Predictions of a model fitted to DFT (not calculations)

amorphous Si0.54La0.32Al0.14O1.77 was studied in an ML model of a learned potential, where its specific mass equals 3.76 g/cc.